A fitted model's guesses for materials that may not exist (not simulated directly).

Q: What does ML-r2SCAN with HSE06 band edges give for ruthenium dioxide/indium arsenide (110) (remark: this method failed a lab check)?
A: The n-type Schottky barrier is -0.32 eV.